- BaAc2Al2TiO9 (P63/mmc, no. 194): ML-r²SCANh (remark: without LO-TO splitting) highest-frequency Γ mode without LO–TO splitting 839 cm⁻¹